{"compound": "Cd(H2PO2)2", "space_group": "C2/c", "method": "ML-r²SCAN+rVV10 and r²SCAN", "polaron-renormalised hole mass [mₑ]": 7.5}
{"compound": "neodymium tantalate (NdTaO₄)", "space_group": "C2/c, #15", "method": "ML-r2SCAN", "polaron-renormalised hole mass [mₑ]": 6.4}
{"compound": "CdInSbS", "space_group": "R3m, #160", "method": "ML-r²SCAN+rVV10 and r²SCAN", "polaron-renormalised hole mass [mₑ]": 0.42}
{"compound": "MgGa₂Se₂S₂", "space_group": "R3̄, #148", "method": "ML-r2SCAN", "polaron-renormalised hole mass [mₑ]": 3.26}
{"compound": "AgNa2PS4", "space_group": "Pmn21", "method": "ML-r2SCAN", "polaron-renormalised hole mass [mₑ]": 2.97}
{"compound": "LiGeSe₂", "space_group": "C2/m, #12", "method": "ML-r²SCAN+rVV10 and r²SCAN", "polaron-renormalised hole mass [mₑ]": 0.99}
{"compound": "Ca2ZnSbAs", "space_group": "Cmc21", "method": "ML-r²SCAN+rVV10 and r²SCAN", "polaron-renormalised hole mass [mₑ]": 0.237}
{"compound": "Ge₃As₂O₉", "space_group": "P6₃/m, #176", "method": "ML-r²SCAN+rVV10 and r²SCAN", "polaron-renormalised hole mass [mₑ]": 6.6}